According to ML-r2SCAN+U, triclinic AsFeMoO$_{7}$ (012) (space group #2) has an ionization energy of 7.94 eV.